Estimated by a model fitted to DFT

| formula | method | remark | work of separation [J/m²] |
|---|---|---|---|
| ZnAl₂Te₄(100) [I4̄] with an YSi₂(001) [I4₁/amd] overlayer | ML-predicted r²SCAN+rVV10 | this method failed a lab check: work of separation | 0.3 |
| I4/m Zr5Te4(100) on I4/mmm Pt2Si(101) | ML-predicted r²SCAN+rVV10 | - | 1.31 |
| Mg(0001) on GaN(11−20) (wurtzite structure) | ML-predicted r²SCAN+rVV10 | this method failed its lab check | 1.5 |
| Ga₄GeO₈(201) [C2/m] with a TmIn₃(100) [Pm3̄m] overlayer | ML-predicted r²SCAN+rVV10 | this method failed a lab check: work of separation | 1.91 |
| ZrO₂(210) [Pca2₁] with a SrTl(111) [Pm3̄m] overlayer | ML-predicted r²SCAN+rVV10 | this method failed a lab check: work of separation | 1.45 |
| Fm-3m YH2(111) on C2/m NbAs2(20-1) | ML-predicted r²SCAN+rVV10 | - | 2.12 |
| MnTe(101̄2) [P6₃/mmc] with a Co₂B(211) [I4/mcm] overlayer | ML-predicted r²SCAN+rVV10 | this method failed a lab check: work of separation | 1.72 |
| I4/m Ga2Te5(121) on I-42m Cu2CdGeSe4(001) | ML-predicted r²SCAN+rVV10 | - | 0.37 |
| VTc(110) [Pm3̄m] with an In(101) [I4/mmm] overlayer | ML-predicted r²SCAN+rVV10 | - | 2.98 |
| Ga(010) on AlF₃(011̄2) | ML-predicted r²SCAN+rVV10 | this method failed a lab check: a work of adhesion's change between two substrates | 0.33 |
| NiF₂(100) [P4₂/mnm] with a Cu₃Al(100) [Pmmn] overlayer | ML-predicted r²SCAN+rVV10 | this method failed a lab check: work of separation | 0.71 |
| I4/mmm In(110) on Ccce AuSn4(010) | ML-predicted r²SCAN+rVV10 | - | 0.86 |
| BaCu₂S₂(001) [Pnma] with a WSi₂(001) [I4/mmm] overlayer | ML-predicted r²SCAN+rVV10 | this method failed a lab check: work of separation | 2.3 |
| P6/mmm YSi2(11-20) on P63/mmc Ti2AlC(0001) | ML-predicted r²SCAN+rVV10 | - | 3.2 |
| P6222 TaGe2(0001) on Fm-3m Au(111) | ML-predicted r²SCAN+rVV10 | - | 2.46 |
| SrBr₂(110) [P4/n] with an IrSi(011) [Pnma] overlayer | ML-predicted r²SCAN+rVV10 | this method failed a lab check: work of separation | 0.55 |
| Cr₂AlC(0001) [P6₃/mmc] with an YSi₂(101̄0) [P6/mmm] overlayer | ML-predicted r²SCAN+rVV10 | - | 3.91 |
| LaMg(110) [Pm3̄m] with a TmAu(100) [Pm3̄m] overlayer | ML-predicted r²SCAN+rVV10 | - | 2.34 |
| LaMg₂(110) [Fd3̄m] with a LiGa(100) [Fd3̄m] overlayer | ML-predicted r²SCAN+rVV10 | - | 1.69 |
| Au(001) on HfGeO₄(112) | ML-predicted r²SCAN+rVV10 | this method failed a lab check: a work of adhesion's change between two substrates | 1.04 |
| Pm-3m BaMoO3(111) on Im-3m V(100) | ML-predicted r²SCAN+rVV10 | - | 3.29 |
| Fd-3m ScNi2(100) on R3m Ga3PO7(11-20) | ML-predicted r²SCAN+rVV10 | this method failed a lab check: work of separation | 4.1 |
| Ga(111) [Cmce] with a Ta₅B₆(111) [Cmmm] overlayer | ML-predicted r²SCAN+rVV10 | - | 2.93 |
| TbMg(110) [Pm3̄m] with a MnPt(110) [P4/mmm] overlayer | ML-predicted r²SCAN+rVV10 | - | 3.08 |
| BaAgP(101̄0) [P6₃/mmc] with a Ni₃P(100) [I4̄] overlayer | ML-predicted r²SCAN+rVV10 | this method failed a lab check: work of separation | 2.08 |
| ScSi(111) [Cmcm] with a TaP(101) [I4₁md] overlayer | ML-predicted r²SCAN+rVV10 | - | 2.52 |
| SrMg₂Sb₂(0001) [P3̄m1] with a HfIr₃(111) [Pm3̄m] overlayer | ML-predicted r²SCAN+rVV10 | this method failed a lab check: work of separation | 2.03 |
| RuAl₂(001) [Fddd] with a BaGeF₆(112̄0) [R3̄m] overlayer | ML-predicted r²SCAN+rVV10 | - | 0.52 |
| TiCoSb(110) [F4̄3m] with a TiPtGe(110) [F4̄3m] overlayer | ML-predicted r²SCAN+rVV10 | - | 4.51 |
| P6/mmm HfB2(0001) on Fm-3m ZrB12(111) | ML-predicted r²SCAN+rVV10 | - | 8.93 |
| SrF₂(111) [Fm3̄m] with an InSe(0001) [R3m] overlayer | ML-predicted r²SCAN+rVV10 | - | 0.31 |
| BaSe(100) [Fm3̄m] with an Ir₂P(111) [Fm3̄m] overlayer | ML-predicted r²SCAN+rVV10 | this method failed a lab check: work of separation | 1.19 |